- Sn5WO13 in C2: ML-HSE06 estimated bandgap energy 3.25 eV
- Zn₂Ga₁₀Cu₆Te₉S₁₁ in #5: ML-HSE06 estimated bandgap energy 1.81 eV
- BaZn3Ge4PbO14 in P1: ML-HSE06 estimated bandgap energy 3.28 eV
- CaNiBiO₆ in #163: ML-HSE06 estimated bandgap energy 2.31 eV
- CaAuF4 in I4/mcm: ML-HSE06 estimated bandgap energy 3.03 eV
- AlPSe₃ in #12: ML-HSE06 estimated bandgap energy 1.65 eV
- C19H15OP in P-1: ML-HSE06 estimated bandgap energy 3.91 eV
- Sc2TeO6 in P2/c: ML-G0W0 with spin-orbit coupling estimated bandgap energy 5.63 eV
- TlHBrF in #46: ML-HSE06 estimated bandgap energy 3.67 eV
- CsRbBi₂O₄ in #5: ML-HSE06 estimated bandgap energy 3.32 eV
- Sm₃Si₂B₃S₄O₉ in #2: ML-HSE06 (remark: 4f levels left out) estimated bandgap energy 3.92 eV
- NiGaS2Br in R3m: ML-HSE06 estimated bandgap energy 2.39 eV